Calculated results with some random noise added

According to approximate DFT-HSE06, the La_Al-Zr_Al associate in corundum (Al2O3) has a complex binding energy (La_Al^{0} + Zr_Al^{+} ⇌ (La_Al-Zr_Al)^{+}, positive = bound) of 0.41 eV. At the approximate DFT-HSE06 level, the P_C-H_i associate in 4H-SiC (space group P63mc) shows a complex binding energy (EF at the CBM, positive = bound) of 0.91 eV. According to approximate DFT-HSE06, the F_O-N_O associate in monoclinic HfO2 (space group P21/c) has a complex binding energy (F_O^{+} + N_O^{2+} ⇌ (F_O-N_O)^{3+}, positive = bound) of -0.4 eV. According to approximate DFT-HSE06, the N_O-Y_Zr associate in ZrHfO4 (space group Pc) (long-range-ordered alloy) has a complex binding energy (EF at the CBM, positive = bound) of -0.39 eV.